Properties predicted by machine learning

ML-r2SCAN+rVV10 gives the (210) surface of C10H14O3 (P21) an ionization energy of 5.72 eV.

an ML model of the study of adsorption in HSE06 (starting from r2SCAN's structures) predicts that a (001)-oriented surface of Ta4WGeNi2 (I4/mcm, tetragonal) has a DFT-HSE06 adsorption energy of atomic nitrogen of -2.93 eV.

ML-HSE06 gives a (100)-oriented surface of Tm2CaS4 (Pnma, orthorhombic) (from the bulk band edges) (remark: 4f levels left out) an ionization energy of 5.56 eV.

ML-HSE06 gives Ga2Zn2BaN4 (Cm, monoclinic) a static dielectric constant ε_0 of 17.2.